Formula, Space group, System, Method, Ionization potential [eV]
Hf2SO5, No. 15, (110) slab, ML-r2SCAN+rVV10, 6.31
GeC, No. 194, (10-10) slab, ML-DFT (r2SCAN), 4.93
ThBaSe3, No. 62, (101) slab, ML-DFT (r2SCAN), 5.43
Zn4SiS6, No. 9, (010) slab, ML-r2SCAN+D4, 6.32
VTi2Li2N5, No. 14, (011) slab, ML-DFT (r2SCAN), 4.75
TaAlO4, No. 60, (301) slab, ML-DFT (r2SCAN), 7.70
VPO5, P212121, (010) surface, ML-r2SCAN+rVV10, 8.68
GaIn2Cs2Cl7F2, No. 2, (010) slab, ML-r2SCAN+rVV10, 6.36
KSeSi2As3, C2/m, (001) surface, ML-r2SCAN+rVV10, 3.73
Sc3YO6, No. 11, (30-1) slab, ML-r2SCAN+rVV10, 6.49
AgLiSe, No. 51, (103) slab, ML-r2SCAN+rVV10, 4.96
NbLaSrBaO6, No. 16, (021) slab, ML-DFT (r2SCAN), 4.88